Machine-learning estimates for materials that may not exist (not simulated directly):

ML-r²SCAN+rVV10 gives HfRb₂Te₂F (P3̄m1) a Young's modulus of 53 GPa.

ML-DFT-r2SCAN gives Ga₂IrSc₆ (P6̄2m) a Young's modulus of 102 GPa.

ML-DFT-r2SCAN predicts that HfAl₂O₅ (C2/m) has a Young's modulus of 202 GPa.

ML-r²SCAN+U predicts that Ir₂Co₂CaO₈ (Cmce) has a Young's modulus of 138 GPa.

ML-DFT-r2SCAN predicts that WEuKH₆ (F4̄3m) has a Young's modulus of 51 GPa.

ML-DFT-r2SCAN gives K3Ca2H7 (Cmc21) a Young's modulus of 36.6 GPa.

ML-DFT-r2SCAN predicts that Y2NiRh2Si3 (Amm2) has a Young's modulus of 205 GPa.

ML-DFT-r2SCAN gives Lu11S14 (P-1) a Young's modulus of 119 GPa.

ML-DFT-r2SCAN predicts that SnSc₂MgN₄ (I4/mmm) has a Young's modulus of 355 GPa.

ML-r²SCAN+rVV10 gives LuTeO3(NO3) (Cmce) a Young's modulus of 67 GPa.

ML-DFT-r2SCAN predicts that Al₃PdMg₃ (C2/m) has a Young's modulus of 79 GPa.

ML-r²SCAN+rVV10 predicts that Zr2VTe6 (C2/m) has a Young's modulus of 38.2 GPa.

ML-DFT-r2SCAN gives Ga₄La (I4/mmm) a Young's modulus of 63 GPa.

ML-DFT-r2SCAN gives NdAl2ZnSiN5 (P-1) a Young's modulus of 240 GPa.

ML-DFT-r2SCAN predicts that Pt₂AuB₂ (Cc) has a Young's modulus of 134 GPa.

ML-DFT-r2SCAN gives Ag₂Lu₇Te₂ (Imm2) a Young's modulus of 86 GPa.